Output of a DFT surrogate for possibly hypothetical materials.

According to ML-r2SCAN, monoclinic N6SiW3 (P2_1) (calculated at 300 K) has a phononic part of the thermal conductivity of 69 W/(m·K).
At the ML-r2SCAN+U level, cubic neodymium manganese iron oxide NdMn3Fe4O12 (Im-3) (calculated at 300 K) shows a phononic part of the thermal conductivity of 7 W/(m·K).
At the ML-r2SCAN+rVV10 level, orthorhombic cesium potassium bromide CsK4Br5 (Immm) (calculated at 300 K) shows a phononic part of the thermal conductivity of 0.9 W/(m·K).
At the ML-r2SCAN level, Eu5Be2Cu3Sb18Te5S12 (P-1) (at 300 K) shows a phononic part of the thermal conductivity of 0.7 W/(m·K).
At the ML-r2SCAN+U level, monoclinic calcium hafnium oxide Ca6HfO8 (P2_1) (calculated at 300 K) shows a phononic part of the thermal conductivity of 6 W/(m·K).
According to ML-r2SCAN, Rb2Ti(IO3)6 (R-3) (at 300 K) has a phononic part of the thermal conductivity of 1.3 W/(m·K).
According to ML-r2SCAN+U, monoclinic AsClCu4O7Pb (P2_1/m) (calculated at 300 K) has a phononic part of the thermal conductivity of 1.3 W/(m·K).
According to ML-r2SCAN, Cs4PrFeCl2O12 (C2/c) (at 300 K) has a phononic part of the thermal conductivity of 0.8 W/(m·K).
At the ML-r2SCAN level, Lu(OH)2Cl (Pnma) (at 300 K) shows a phononic part of the thermal conductivity of 5 W/(m·K).
According to ML-r2SCAN+U, VI2 (P42/mnm) (at 300 K) has a phononic part of the thermal conductivity of 5 W/(m·K).
According to ML-r2SCAN, orthorhombic lithium niobium oxide Li3NbO4 (Fmmm) (calculated at 300 K) has a phononic part of the thermal conductivity of 3.2 W/(m·K).
According to ML-r2SCAN+U, trigonal CrO6ScTe (P-31c) (calculated at 300 K) has a phononic part of the thermal conductivity of 14 W/(m·K).
According to ML-r2SCAN, trigonal silver indium molybdenum oxide AgInMo2O8 (P-3m1) (calculated at 300 K) has a phononic part of the thermal conductivity of 1.2 W/(m·K).
At the ML-r2SCAN+rVV10 level, cubic barium gallium arsenide Ba3GaAs3 (Im-3m) (calculated at 300 K) shows a phononic part of the thermal conductivity of 1.2 W/(m·K).
At the ML-r2SCAN+U level, rhombohedral cobalt zinc manganese oxide Co3Zn3MnO8 (R-3m) (calculated at 300 K) shows a phononic part of the thermal conductivity of 8 W/(m·K).
At the ML-r2SCAN+U level, orthorhombic O3SiTm (Pnma) (calculated at 300 K) shows a phononic part of the thermal conductivity of 8 W/(m·K).
According to ML-r2SCAN+U, monoclinic iron ruthenium oxide FeRuO4 (P2_1/c) (calculated at 300 K) has a phononic part of the thermal conductivity of 15 W/(m·K).
According to ML-r2SCAN+U, trigonal lead cobalt niobium oxide Pb3CoNb2O9 (P-3m1) (calculated at 300 K) has a phononic part of the thermal conductivity of 1.9 W/(m·K).
At the ML-r2SCAN level, trigonal AlInS6Te (P-31c) (calculated at 300 K) shows a phononic part of the thermal conductivity of 4 W/(m·K).
According to ML-r2SCAN, orthorhombic RuAl2 intermetallic (Pnnm) (calculated at 300 K) has a phononic part of the thermal conductivity of 14 W/(m·K).
According to ML-r2SCAN+rVV10, Bi2Mo5O18 (C2) (at 300 K) has a phononic part of the thermal conductivity of 0.8 W/(m·K).
At the ML-r2SCAN+rVV10 level, Tl2S (P31m) (at 300 K) shows a phononic part of the thermal conductivity of 0.6 W/(m·K).
According to ML-r2SCAN+U, cubic radium iron oxide Ra3Fe2O6 (P-43m) (calculated at 300 K) has a phononic part of the thermal conductivity of 2.2 W/(m·K).
At the ML-r2SCAN level, MgBeCdHgS4 (I-42d) (at 300 K) shows a phononic part of the thermal conductivity of 2.7 W/(m·K).
According to ML-r2SCAN, orthorhombic BCrNO (Pmc2_1) (calculated at 300 K) has a phononic part of the thermal conductivity of 25 W/(m·K).
According to ML-r2SCAN, orthorhombic lanthanum copper oxide LaCu2O4 (Cmmm) (calculated at 300 K) has a phononic part of the thermal conductivity of 10 W/(m·K).
At the ML-r2SCAN level, cubic K3PS3 (P2_13) (calculated at 300 K) shows a phononic part of the thermal conductivity of 0.5 W/(m·K).
At the ML-r2SCAN+U level, tetragonal AuBiCa2O10P2 (P-4) (calculated at 300 K) shows a phononic part of the thermal conductivity of 1.4 W/(m·K).
At the ML-r2SCAN level, monoclinic La4MnOTe6 (Cm) (calculated at 300 K) shows a phononic part of the thermal conductivity of 0.6 W/(m·K).
According to ML-r2SCAN+rVV10, orthorhombic bismuth sulfide Bi4S3 (Pnnm) (calculated at 300 K) has a phononic part of the thermal conductivity of 0.9 W/(m·K).
According to ML-r2SCAN, trigonal mercury beryllium sulfide HgBeS2 (P3c1) (calculated at 300 K) has a phononic part of the thermal conductivity of 3.2 W/(m·K).
At the ML-r2SCAN+U level, orthorhombic GaNbO5Sb (Pbam) (calculated at 300 K) shows a phononic part of the thermal conductivity of 3.6 W/(m·K).